Neural-network predictions for materials that may not exist (not first-principles results):

Within ML-r2SCAN with HSE06's shift, amorphous P-Te-S (44 at.% Te and 9 at.% S, balance P) (remark: a learned potential made the glass; this method failed a lab check) is found to have a predicted Tauc gap of 0.7 eV.

amorphous aluminum titanium hafnium oxide (Al0.43Ti0.29Hf0.28O1.785) was studied in ML-r2SCAN with HSE06's shift (remark: a learned potential made the glass; this method failed a lab check), where its predicted Tauc gap equals 4.3 eV.

amorphous Se-Ga-Te (31 at.% Ga and 21 at.% Te, balance Se) was studied in ML-r2SCAN with HSE06's shift (remark: a learned potential made the glass; this method failed a lab check), where its predicted Tauc gap equals 1.1 eV.

Within ML-r2SCAN with HSE06's shift, amorphous Hf90Mg10 oxynitride with 12% N (remark: a learned potential made the glass; this method failed a lab check) is found to have a predicted Tauc gap of 4.3 eV.

Within ML-r2SCAN with HSE06's shift, amorphous La-Al-Sc-O (cation ratio La:Al:Sc = 46:27:27) (remark: a learned potential made the glass; this method failed a lab check) is found to have a predicted Tauc gap of 5.5 eV.

Within ML-r2SCAN with HSE06's shift, amorphous germanium tantalum zirconium oxide (Ge0.68Ta0.2Zr0.12O2.1) (remark: a learned potential made the glass; this method failed a lab check) is found to have a predicted Tauc gap of 5.1 eV.

amorphous SiBaSrON (29.2 at.% Si, 8.5 at.% Ba, 2.8 at.% Sr, 38.6 at.% O and 20.8 at.% N) was studied in ML-r2SCAN with HSE06's shift (remark: a learned potential made the glass; this method failed a lab check), where its predicted Tauc gap equals 4.9 eV.

amorphous Ca52Ba34Hf14 oxide was studied in ML-r2SCAN with HSE06's shift (remark: a learned potential made the glass; this method failed a lab check), where its predicted Tauc gap equals 4.3 eV.